Neural-network predictions for known or invented materials (not simulated directly).

monoclinic Ca2MgBr6 (space group C2/m), at 300 kelvin by ML-r2SCAN+rVV10 → percentage of κ_lat carried by phonon coherences 9.8
orthorhombic Ba2IZn5 (space group Cmcm) by ML-DFT-r2SCAN → maximum plasma frequency 3.10 eV
TaPd2 on Cd2SeTe(001) by ML-r2SCAN with HSE06 band edges (remark: this method failed a lab check) → p-SBH 0.95 eV
orthorhombic Ag2HgSBr2 (space group Pnma) by ML-r2SCAN+rVV10 → c-axis hole mass mh,c 3.4 m0
monoclinic LaSc2BiP2 (space group Cm) by ML-DFT-r2SCAN → lowest bulk plasmon energy 15.0 eV
tetragonal Ca2RhN2 (space group I4/mmm) by ML-DFT-r2SCAN → elastic tensor component C13 55 GPa
tetragonal Rb2PbI2Br4 (space group I4/mmm) by ML-r2SCAN+rVV10 → Debye temperature θD from the average phonon frequency 140 K
Ca3Al2Si3O12 (space group Ia-3d), Dy on Ca's site, in the growth that favours it most by ML-r2SCAN with HSE06 band edges (remark: further charges may be stable) → formation energy E_f of the defect with charge 0 for a Fermi level at the top of the valence band 2.07 eV
hexagonal TaB2(10-11)/orthorhombic Ta3N5(110) by ML-r2SCAN+rVV10 with HSE06 band edges (remark: this method failed a lab check) → p-SBH 1.92 eV
orthorhombic Zr6Fe2Pt (space group Immm) by ML-DFT-r2SCAN → ε″ (interband, 1.5 eV) 32.4
orthorhombic CsZnIn2As3 (space group Ama2) by ML-DFT-r2SCAN → cohesive energy (E_coh) 2.69 eV/atom
La2CoAgIr (space group P4/mmm) by ML-DFT-r2SCAN → negative ratio of transverse to axial strain 0.352
rhombohedral Hf2Eu(PO4)2 (space group R-3m) by ML-DFT-r2SCAN → valence-band density-of-states effective mass 31.8 m0
tetragonal Ti2Ni2AlSb (space group I-42d) by ML-DFT-r2SCAN → elastic tensor component C33 248 GPa
orthorhombic Ba3SrH10Rh2 (space group Cmc21) by ML-r2SCAN shifted to the HSE06 gap → α_dir(589 nm) 16.1 per μm
trigonal TiLaTc4 (space group P-3m1) by ML-DFT-r2SCAN → cohesive energy (E_coh) 5.88 eV/atom
tetragonal RbLiMnSe2 (space group I-4m2) by ML-r2SCAN+rVV10 and r2SCAN → (k_t²)_max 0.12 %
EuAuGa (space group Pnma) by ML-DFT-r2SCAN → ε″ (interband, 1.25 eV) 26.5
monoclinic Tb2IBr5 (space group Cm) by ML-r2SCAN+rVV10 → volume per atom 35.9 Å3/atom
hexagonal Sr3MgTiWO9 (space group P63mc) by ML-DFT-r2SCAN → maximum energy harvesting figure of merit 0.34 GPa
monoclinic Sc3As2S (space group C2/m) by ML-r2SCAN+rVV10 → root-mean-square Fermi velocity 6.86 ×10⁵ m/s
monoclinic Gd2Ti2NbVO12 (space group C2) by ML-DFT-r2SCAN → valence-band density-of-states effective mass 4.7 m0
Ca2Au2Ag (space group Immm) by ML-DFT-r2SCAN → ħω_p (intraband, unscreened) 5.12 eV
VSn5 (space group Cmmm) by ML-DFT-r2SCAN → universal anisotropy index A^U 0.81
triclinic Tl2Sr2TiNb2O10 (space group P-1) by ML-r2SCAN shifted to the HSE06 gap → Δn (long-wavelength limit) 0.037
amorphous Li11Se48P41 by ML-r2SCAN+rVV10 (remark: a learned potential made the glass) → average coordination number 2.8
tetragonal Ca2Pd3SnGe4 (space group P-4m2) by ML-DFT-r2SCAN → maximum plasma frequency 4.86 eV
monoclinic La2BrCl5 (space group Pm) by ML-r2SCAN with spin–orbit coupling → spin splitting of the valence band 0.52 meV
YMn2Si2 (space group I4/mmm) by ML-DFT-r2SCAN → ħω_p (intraband, unscreened) 3.03 eV
hexagonal ZrVZn4 (space group P63mc) by ML-DFT-r2SCAN → energy gain of the FM state over the most stable alternative spin configuration -8 meV per magnetic atom
tetragonal CaPtAu2 (space group P4/mmm) by ML-DFT-r2SCAN → Im(ε) at 633 nm 17.3
amorphous Na2O/SnO2-doped HfO2 (17 mol% Na2O and 7 mol% SnO2) by ML-r2SCAN+rVV10 (remark: a learned potential made the glass) → ⟨CN_cation⟩ 6.02